V2In6Te3S9 (R3m), (10-11) surface; ML-r2SCAN meta-GGA; surface energy: 0.3 J/m^2